Calculated results with some random noise added

With approximate HSE06, we obtain for Hf at a site normally held by Zr and an empty Zr lattice site on neighbouring sites in monoclinic ZrO2 (P21/c) (remark: the host may rearrange around Hf_Zr–v_Zr(0); Hf_Zr–v_Zr can rearrange into a lower defect; the host may rearrange around v_Zr(0); v_Zr can rearrange into a lower defect) a charge-neutral pair binding energy of 0.21 eV. With approximate HSE06, we obtain for substitutional Au on the Si site directly beside Se at a site normally held by Si in silicon a transition level above valence band (+1/0) of 0.6 eV. Calculations on the N_O-Ta_Hf complex in monoclinic HfO2 with approximate HSE06 yield a binding energy (positive if they attract) (N_O(-1) + Ta_Hf(0) → N_O–Ta_Hf(-1)) of 0.35 eV. Calculations on substitutional N on the C sublattice diffusing with a C vacancy carrying total charge +1 in SiC (F-43m) (3C) with approximate r2SCAN yield a rate-limiting migration barrier (in all three dimensions) of 4.32 eV. With approximate r2SCAN, we obtain for migration of interstitial platinum in GaAs (F-43m) (zinc-blende, charge 0) a migration enthalpy (in all three dimensions) of 0.76 eV. With approximate HSE06, we obtain for Sn substituting for Si adjacent to the F-on-O substitution in α-quartz SiO2 (remark: the host may rearrange around F_O–Sn_Si(-1)) a transition level above valence band (0/-1) of 4.38 eV. With approximate HSE06, we obtain for C on the O sublattice next to H at an interstitial site in HfZrO4 (Pc) (an ordered alloy) a -1/-3 thermodynamic level (from VBM) of 4.39 eV. Calculations on a complex of Sn at a Ga site and an O atom at an interstitial site in β-Ga2O3 with approximate HSE06 (remark: Sn_Ga–O_i(+1) is lower with its parts further apart) yield a +2/+1 thermodynamic level (from VBM) of 1.82 eV.